Values estimated by a neural network for materials that may not exist (not calculations)

Calculations on SrTl2Sb4Si4O20(11-22) (P-31m) with ML-r2SCAN yield a surface energy of 1.07 J/m². Calculations on TiSr4O6(01-12) (R-3c) with ML-r2SCAN+rVV10 yield a surface energy of 1.22 J/m². With ML-r2SCAN, we obtain for YLa3Fr4Se8O32 (P213) a hole mass of 41 m_e. Calculations on Sc3Cr10B38 (Fm-3m) with ML-r2SCAN, quasi-harmonic to first order yield a mean linear thermal expansion at 300 K by r2SCAN of 5.5 10⁻⁶/K. With ML-r2SCAN, we obtain for a neutral nickel vacancy defect (VNi) in SbNi2Si (P63/mmc) (μ_Ni at the Ni-rich limit) a defect formation energy of 1.03 eV. Calculations on Mo7La7O30 (R-3) with ML-r2SCAN+U yield a shear modulus of 55 GPa. Calculations on substitutional nitrogen on the oxygen site (NO) in Bi2BaO4 (C2/c) with ML-r2SCAN with HSE06 band edges (remark: further charges may be stable) yield a transition level above valence band (0/-1) of 1.73 eV. With ML-r2SCAN+rVV10, we obtain for BL InAgCl4 (remark: this method failed a lab check) a work of separation of 0.216 J/m². With ML-r2SCAN, we obtain for a TiSi2/AlSb(110) Schottky junction an interface energy of 1.33 J/m². With ML-r2SCAN+rVV10, we obtain for a MgO(100) (Fm-3m)/AgScSe2(10-12) (P-3m1) stack (remark: this method failed a lab check) a work of separation of 0.57 J/m². Calculations on In2PtEu(110) (Cmcm) with ML-r2SCAN yield a work function of 3.12 eV. With ML-r2SCAN, we obtain for La2GeSi2 (C2/m) a bulk modulus of 72 GPa. With ML-r2SCAN+rVV10, we obtain for amorphous Ta19.1Ti9.6Ba2.2O69.1 (remark: a learned potential made the glass) a density of 6.56 g/cm³. With ML-r2SCAN+rVV10, we obtain for NpTlPb2Br8 (P2/m) an energy of formation of -1.28 eV per atom. With ML-r2SCAN+rVV10, we obtain for amorphous In22.3Sn7Al7Zn2.7O60.9 (remark: a learned potential made the glass) a formation energy of -2.01 eV/atom. Calculations on amorphous La32.6Hf6.2O61.2 with ML-r2SCAN with HSE06's shift (remark: a learned potential made the glass; this method failed a lab check) yield an estimated Tauc gap of 5.03 eV.